We used a machine-learned model to estimate what the named method would give for every value below; these are not calculations or measurements. Some random noise has been added.

For the relaxed work of separation (impurity left on the energetically preferred surface) for an interface holding 5.2 atoms of H per square nanometre between In(101) and wurtzite-type ZnO(11-20) (remark: not checked against measurements), the estimated r2SCAN value is 0.78 J/m².
Our estimated r2SCAN+rVV10 estimate of the work of separation after relaxation for Ag(111) in contact with Si-ended V3Si(111) (A15 structure) across an interface containing Cl at an areal density of 3.5 nm^-2 (remark: this method has passed no lab check, and failed one on pairs that react) is 0.7 J/m².
What does estimated r2SCAN give for the work of separation after relaxation of a layer of Zr(0001) on a substrate of Hf-ended HfB2(0001) (aluminium diboride structure) with Zr at an areal density of 6.7 nm^-2 sandwiched between them (remark: not checked against measurements)? 3.80 J/m².
Here the relaxed separation work (lower of the values for leaving the impurity on the film or on the substrate) for the TiN(001)/TaN-ended Ta2N(11-21) (ε-Fe2N structure) junction incorporating Cl at an areal density of 10.8 nm^-2 (remark: not checked against measurements) is given by estimated r2SCAN as 0.3 J/m2.
If you need the separation energy per unit area (after relaxation, impurity kept on the side that minimizes the energy) for the Mo(110)/LaScO3(001) (orthorhombic perovskite structure) boundary decorated with 2.1 atoms of Ti per square nanometre (remark: not checked against measurements), estimated r2SCAN gives 0.89 J/m2.
We consider the Al3Sc(111)/FeB-type HfSi(210) boundary decorated with N at an areal density of 3.8 nm^-2 (remark: this method has passed no lab check, and failed one on pairs that react), for which the estimated r2SCAN+rVV10 work of separation after relaxation is 2.5 J/m².
We consider Bi(0001) on W-ended W2B(001) (CuAl2 structure) with an amount of Mg equivalent to 0.86 ML where the two meet (remark: this method has passed no lab check, and failed one on pairs that react), for which the estimated r2SCAN+rVV10 work of adhesion (energy per area to part the interface into relaxed surfaces, leaving the impurity where the energy is lower) is about 2.4 J/m².
Using estimated r2SCAN+rVV10, we find that the relaxed work of adhesion for the Cu(001)/ruthenium diboride-type RuB2(110) stack with B at 1/4 monolayer coverage between the layers (remark: this method has passed no lab check, and failed one on pairs that react) is 3.6 J/m2.
Estimated r2SCAN+rVV10 predicts the relaxed work of adhesion for Sn(100)/Ta-ended aluminium diboride-type TaB2(0001) with 10.1 atoms/nm² of O between film and substrate (remark: this method has passed no lab check, and failed one on pairs that react) to be 0.5 J/m2.
Turning to an interface holding 11.1 F atoms per square nanometre between W(110) and Fe2P-type Pd2Si(0001) (remark: not checked against measurements), the estimated r2SCAN film-substrate work of separation (including relaxation, with the impurity remaining on the surface where it is more stable) amounts to 0.7 J/m2.
Next is a layer of Ca(111) on a substrate of aluminium diboride-type ScB2(10-11) with Al at 1.67 monolayer coverage sandwiched between them (remark: not checked against measurements), where estimated r2SCAN puts the work of separation at 1.40 J/m².
For the Ag(111)/Ca-ended orthorhombic perovskite-type CaTiO3(010) junction incorporating 2.6e14 atoms/cm² of C (remark: not checked against measurements), the estimated r2SCAN relaxed separation energy per unit area is 0.7 J/m².
In this work, the impurity-modified work of separation for the Rh(111)/BeAl2O4(100) (olivine structure) interface with Cl at a coverage of 1/3 ML (remark: this method failed a lab check: a work of adhesion's change between two substrates) at the estimated r2SCAN+rVV10 level is 0.9 J/m².
The relaxed separation energy per unit area for Pt(001) on berlinite-type GaPO4(01-12) with 2.2e14 atoms/cm² of Ti between them (remark: this method failed a lab check: a work of adhesion's change between two substrates), according to estimated r2SCAN+rVV10, is 1.7 J/m2.
